Machine-learning estimates, not calculations

Formula	Functional	Remark	Work of separation [J/m²]
TiSi$_2$(111) (Fddd) covered by hexagonal YB$_2$(10-11)	ML-predicted r2SCAN+rVV10	-	2.8
P6/mmm HfB2(10-11) on P6/mmm LaGa2(10-12)	ML-predicted r2SCAN+rVV10	-	2.3
Sr-terminated cubic perovskite-type SrVO$_3$(001)/AgMg(110) interface	ML-predicted r2SCAN+rVV10	this method has passed no lab check, and failed one on pairs that react	1
cubic HoTl(110) covered by fluorite-type PtIn$_2$(110)	ML-predicted r2SCAN+rVV10	-	2.1
Pm-3m ThTe(110) on R-3m PtCoO2(0001)	ML-predicted r2SCAN+rVV10	-	4.8
cubic Laves phase YPt$_2$(100) covered by cubic TmMg(110)	ML-predicted r2SCAN+rVV10	-	3.3
Be(0001) on Y2Si2O7(110) (thortveitite structure)	ML-predicted r2SCAN+rVV10	this method failed a lab check: a work of adhesion's change between two substrates	0.9
hexagonal Ru(10-11) covered by α-Al(111)	ML-predicted r2SCAN+rVV10	-	5.2
trigonal AlPO$_4$(10-10) covered by L10 MnPt(101)	ML-predicted r2SCAN+rVV10	this method failed a lab check: work of separation	0.7
MoSi2-type TaNi$_2$(110) covered by tetragonal Pd$_4$Se(001)	ML-predicted r2SCAN+rVV10	-	4.3
anti-Ruddlesden-Popper Ca$_4$P$_2$O(001) covered by cubic LuPd(110)	ML-predicted r2SCAN+rVV10	this method failed a lab check: work of separation	1.2
tetragonal ZnF$_2$(100) covered by rhombohedral CuGaO$_2$(11-20)	ML-predicted r2SCAN+rVV10	-	1.2
P4mm BaTiO3(100) on Pm-3m Na3OCl(100)	ML-predicted r2SCAN+rVV10	-	2
orthorhombic SrNbO$_3$(010) covered by CsCl-type HoHg(100)	ML-predicted r2SCAN+rVV10	-	2.7
tetragonal AgYTe$_2$(001) covered by orthorhombic Si$_2$CN$_4$(100)	ML-predicted r2SCAN+rVV10	-	0.8
tetragonal PaAs$_2$(001) covered by tetragonal WB(001)	ML-predicted r2SCAN+rVV10	-	2.2